Estimated by a model fitted to DFT

compound, symmetry, system, method, remark, result
monoclinic HfO2, P21/c, N on O's site next to Si on O's site, ML-HSE06, -, E_bind for (N_O-Si_O)^5+ from N_O^- + Si_O^6+ (energy cost of separating the pair) 3.02 eV
4H-silicon carbide, -, nitrogen-beryllium pair (N_i–Be_Si), ML-estimated HSE06, shallow levels aren't counted, (2+/+) thermodynamic transition level above the valence band edge 0.13 eV